Machine-learning estimates, not calculations

When the first-neighbour pair formed by the S_O substitutional defect and Cr at an interstitial site in α-quartz SiO2 in P3221 is calculated with ML-estimated HSE06, the binding energy (attraction positive) for S_O(0) + Cr_i(0) → S_O–Cr_i(0) is 0.48 eV.
When I replacing an O atom paired with a vacant O site in monoclinic HfO2 in P21/c is calculated with surrogate HSE06, the binding energy at E_F = mid-gap is 1.12 eV.
We ran ML-HSE06 on Fe on Hf's site next to interstitial F in Hf0.5Zr0.5O2 in hafnia's polar orthorhombic form, with Hf and Zr in alternate (001) planes (remark: shallow levels aren't counted) and found that its (-2/-3) level measured from the valence band maximum is 3.34 eV.
When the V_In-N_i complex in In0.5Ga0.5As, with In and Ga in alternate (001) planes (the real alloy is mostly random) is calculated with surrogate HSE06, the energy lowering upon pairing, v_In(-1) + N_i(+1) → v_In–N_i(0) is 1.77 eV.
We ran ML-HSE06 on the C_Zn-C_Zn pair in wurtzite ZnO in P63mc and found that its binding energy (positive if they attract) (Fermi level at the valence band's top) is -0.01 eV.
When a titanium atom occupying a copper site paired with a manganese interstitial in Cu2O in Pn-3m is calculated with surrogate HSE06 (remark: shallow levels aren't counted), the +2/+1 level below the conduction band minimum is 1.33 eV.
When I in place of one O atom paired with Sb substituting for Ti in anatase (TiO2) is calculated with estimated HSE06, the fixed-charge binding energy (q = +7) is -0.92 eV.
When the Li_Ga-Sc_Ga pair in zinc-blende GaAs in F-43m is calculated with estimated HSE06, the E_B (neutral) is 0.08 eV.
We ran estimated HSE06 on Pt on the Si sublattice as a nearest neighbour of the S_C substitutional defect in 4H-SiC and found that its binding energy evaluated at the conduction band's bottom is 2.66 eV.
When Al at a Ge site paired with a La_Ge substitution in rutile GeO2 is calculated with estimated HSE06, the fixed-charge binding energy for Al_Ge(-1) + La_Ge(-1) → Al_Ge–La_Ge(-2) is -0.35 eV.
When a complex of hafnium on the zirconium site and tin in place of one zirconium atom in zircon-type ZrSiO4 is calculated with ML-HSE06, the binding energy for Hf_Zr(0) + Sn_Zr(0) → Hf_Zr–Sn_Zr(0) is -0.02 eV.
We ran ML-estimated HSE06 on the nearest-neighbour pair of the O interstitial and the Na_Si substitutional defect in β-Si3N4 (remark: shallow levels aren't counted) and found that its E(0/-1) − E_VBM is 1.19 eV.
We ran estimated r2SCAN on the +1 state of Sb(Mg) diffusing via V(Mg) in rock-salt MgO and found that its migration barrier is 3.29 eV.
We ran surrogate HSE06 on B substituting for W paired with a F_Se substitution in 2H-WSe2 in P63/mmc and found that its binding energy (positive if they attract) (Fermi level at mid-gap) is 1.61 eV.
We ran ML-HSE06 on an extra Li atom between lattice sites in the first coordination shell of a single W atom replacing Ge in zinc-blende SiGe in F-43m (an ordered alloy) and found that its binding energy (positive if they attract) (Fermi level at mid-gap) is 0.08 eV.
When Ca on Zr's site next to interstitial Ni in monoclinic ZrO2 is calculated with ML-predicted HSE06 (remark: shallow levels aren't counted), the transition level above valence band (+2/+1) is 0.46 eV.